{"compound": "AlP0.4375Sb0.5625/In0.6875Ga0.3125As on InAs(001)", "method": "ML-HSE06 + SOC", "remark": "this method failed a lab check", "electron barrier from the first layer into the second [eV]": -0.84}
{"compound": "GaAs0.375Sb0.625/Al0.25Ga0.75As0.5P0.5 on GaAs0.0625P0.9375(001)", "method": "ML-HSE06 + SOC", "remark": "this method failed a lab check", "electron barrier from the first layer into the second [eV]": 0.22}
{"compound": "InP/Hg0.125Mg0.875Se on InP(001)", "method": "ML-HSE06 + SOC", "remark": "this method failed a lab check", "electron barrier from the first layer into the second [eV]": 0.36}
{"compound": "GaP/AlAs₀.₁₂₅Sb₀.₈₇₅ heterojunction on a (001) GaSb substrate", "method": "ML-HSE06 + SOC", "remark": "this method failed a lab check", "electron barrier from the first layer into the second [eV]": 1.03}